# Predictions of a model fitted to DFT for possibly hypothetical materials

| Formula | Symmetry | Functional | Result |
|---|---|---|---|
| tetragonal Co2InPd4(203) surface | P4/mmm | ML-r²SCAN | WF 4.62 eV |
| orthorhombic BaCaFe2O5 | Imm2 | ML-HSE06 | estimated electronic band gap 3.33 eV |